| crystal | functional | remark | formation energy [eV/atom] |
|---|---|---|---|
| amorphous Si20S14Se66 | ML-r2SCAN+D3 | a learned potential made the glass | -0.24 |
| Y0.39Si0.37Al0.24O1.69 glass | ML-r²SCAN | a learned potential made the glass | -3.33 |